Estimated by a model fitted to DFT

| crystal | method | remark | work of separation [J/m²] |
|---|---|---|---|
| Ba$_{2}$ZrS$_{4}$(001) deposited on Rb$_{2}$CaH$_{4}$(001) | surrogate r2SCAN+rVV10 | - | 0.28 |
| TiN(001) on AlPO4(10−12) (berlinite structure) | surrogate r2SCAN+rVV10 | this method failed a lab check: a work of adhesion's change between two substrates | 0.69 |
| Y$_{3}$Ge$_{4}$(001) deposited on Mg(0001) | surrogate r2SCAN+rVV10 | - | 1.41 |
| BaMoO$_{3}$(100) deposited on LuPO$_{4}$(110) | surrogate r2SCAN+rVV10 | this method failed a lab check: work of separation | 0.95 |
| ZnSe$_{2}$(110) deposited on cubic HfO$_{2}$(110) | surrogate r2SCAN+rVV10 | - | 0.54 |
| Ti$_{2}$N(210) deposited on α-W(100) | surrogate r2SCAN+rVV10 | - | 5.05 |
| AlSb(110) deposited on SiB$_{3}$(100) | surrogate r2SCAN+rVV10 | - | 2.29 |
| Ti$_{3}$AlN(110) deposited on InS(100) | surrogate r2SCAN+rVV10 | this method failed a lab check: work of separation | 3.08 |
| Ag$_{2}$F(10-10) deposited on LaZn(110) | surrogate r2SCAN+rVV10 | - | 3.09 |
| PrH$_{2}$(111) deposited on Sb(0001) | surrogate r2SCAN+rVV10 | - | 0.71 |
| P63/mmc LaSeF(10-10) on Fddd SrN6(011) | surrogate r2SCAN+rVV10 | - | 0.46 |
| NbRu(111) deposited on MgAu(110) | surrogate r2SCAN+rVV10 | - | 3.06 |
| Ag(111) deposited on YPd$_{3}$(110) | surrogate r2SCAN+rVV10 | - | 2.54 |
| TiSb$_{2}$(101) deposited on Pd(100) | surrogate r2SCAN+rVV10 | - | 3.57 |
| Pt$_{2}$B(10-10) deposited on BaZnO$_{2}$(0001) | surrogate r2SCAN+rVV10 | this method failed a lab check: work of separation | 1.85 |
| Sc$_{2}$C(0001) deposited on CoSi$_{2}$(111) | surrogate r2SCAN+rVV10 | - | 3.43 |
| Ge(110) deposited on Sb$_{2}$AsS$_{2}$(20-1) | surrogate r2SCAN+rVV10 | - | 0.62 |
| DyH$_{2}$(111) deposited on Ru$_{4}$Si$_{3}$(001) | surrogate r2SCAN+rVV10 | - | 2.76 |
| SrMg(110) deposited on Cu$_{3}$TaSe$_{4}$(110) | surrogate r2SCAN+rVV10 | this method failed a lab check: work of separation | 1.48 |
| B(10-11) deposited on AgCoO$_{2}$(0001) | surrogate r2SCAN+rVV10 | - | 2.24 |
| film of CuPd(110) on V-ended A15-type V$_{3}$Si(001) | surrogate r2SCAN+rVV10 | this method has passed no lab check, and failed one on pairs that react | 3.87 |
| film of Ba(110) on B-ended CuAl2-type Ta$_{2}$B(001) | surrogate r2SCAN+rVV10 | this method has passed no lab check, and failed one on pairs that react | 2.16 |
| Co$_{2}$MnGa(100) deposited on PrOCl(001) | surrogate r2SCAN+rVV10 | this method failed a lab check: work of separation | 0.93 |
| Im-3m Nb(100) on P63mc CdBr2(0001) [4H polytype] | surrogate r2SCAN+rVV10 | this method failed a lab check: work of separation | 1.19 |